Estimated by a model fitted to DFT

When TbVO4(100) (I4_1/amd) on GdVO4(100) (I4_1/amd) is calculated with ML-r2SCAN+rVV10, the work of separation (WoS) is 1.6 J/m^2.

When KBiS2(10-14) (R-3m) on LaScO3(111) (Pnma) is calculated with ML-r2SCAN+rVV10, the work of separation (WoS) is 0.88 J/m^2.

When P63/mmc Zr(10-10) on P2/c ScTaO4(110) is calculated with ML-r2SCAN+rVV10 (remark: this method failed a lab check: work of separation), the work of separation (WoS) is 2.65 J/m^2.

We ran ML-r2SCAN+rVV10 on Au(111) (Fm-3m) on CdBr2(0001) (P6_3mc) (remark: this method failed a lab check: work of separation) and found that its work of separation (WoS) is 0.37 J/m^2.

We ran ML-r2SCAN+rVV10 on Cu6Sn5(001) (C2/c) on Bi4Se3(0001) (R-3m) and found that its work of separation (WoS) is 0.74 J/m^2.

When ZrSi2(001) (Cmcm) on Nb3Te(100) (Pm-3n) is calculated with ML-r2SCAN+rVV10, the work of separation (WoS) is 3.38 J/m^2.

We ran ML-r2SCAN+rVV10 on TaN(10-10) (P-62m) on VIr3(110) (Pm-3m) and found that its work of separation (WoS) is 4.96 J/m^2.

We ran ML-r2SCAN+rVV10 on OsSi(110) (P2_13) on Ag2SiO3(001) (P2_12_12_1) and found that its work of separation (WoS) is 2.72 J/m^2.

We ran ML-r2SCAN+rVV10 on YOF(01-12) (R-3m) on Ba2ZnAs2(110) (Ibam) and found that its work of separation (WoS) is 0.44 J/m^2.

We ran ML-r2SCAN+rVV10 on YMg(110) (Pm-3m) on Mo5Ge3(101) (I4/mcm) and found that its work of separation (WoS) is 2.93 J/m^2.

When SrO(110) with an Au(001) overlayer is calculated with ML-r2SCAN+rVV10 (remark: this method failed a lab check: a work of adhesion's change between two substrates), the interfacial cleavage energy is 1.16 J/m^2.

We ran ML-r2SCAN+rVV10 on Pt2Te3(0001) (R-3m) on TlI(010) (Cmcm) (remark: this method failed a lab check: work of separation) and found that its work of separation (WoS) is 0.32 J/m^2.

When Ti3B4(001) (Immm) on ZrTe(11-20) (P-6m2) is calculated with ML-r2SCAN+rVV10, the work of separation (WoS) is 2.02 J/m^2.

When Li2O(111) (Fm-3m) on GdScO3(110) (Pnma) is calculated with ML-r2SCAN+rVV10, the work of separation (WoS) is 1.09 J/m^2.

We ran ML-r2SCAN+rVV10 on C(100) (Fd-3m) on BiOF(001) (P4/nmm) and found that its work of separation (WoS) is 0.53 J/m^2.

When Sc2C(0001) (P-3m1) on GaN(110) (F-43m) is calculated with ML-r2SCAN+rVV10 (remark: this method failed a lab check: work of separation), the work of separation (WoS) is 3.07 J/m^2.

When MgTe2O5(110) (Pbcn) on SiC(110) (F-43m) is calculated with ML-r2SCAN+rVV10, the work of separation (WoS) is 1.7 J/m^2.

When Sr-terminated SrMoO3(001) with a Pd(001) overlayer is calculated with ML-r2SCAN+rVV10 (remark: this method has passed no lab check, and failed one on pairs that react), the interfacial cleavage energy is 1.72 J/m^2.

We ran ML-r2SCAN+rVV10 on RbLuO2(10-14) (R-3m) on KCuO2(110) (Cmcm) and found that its work of separation (WoS) is 0.52 J/m^2.

When La(0001) (P6_3/mmc) on Hf3Al3C5(0001) (P6_3/mmc) is calculated with ML-r2SCAN+rVV10, the work of separation (WoS) is 2.31 J/m^2.

When CuTe(001) (Pmmn) on MgSe(100) (Fm-3m) is calculated with ML-r2SCAN+rVV10 (remark: this method failed a lab check: work of separation), the work of separation (WoS) is 0.28 J/m^2.

We ran ML-r2SCAN+rVV10 on HfRu(111) (Pm-3m) on Mo(100) (Im-3m) and found that its work of separation (WoS) is 4.91 J/m^2.

We ran ML-r2SCAN+rVV10 on P63/mcm Y5Si3(0001) on P63/mmc WSe2(0001) (remark: this method failed a lab check: work of separation) and found that its work of separation (WoS) is 1.06 J/m^2.

We ran ML-r2SCAN+rVV10 on Ta2Ni(110) (I4/mcm) on ThSe2(101) (Pnma) (remark: this method failed a lab check: work of separation) and found that its work of separation (WoS) is 2.38 J/m^2.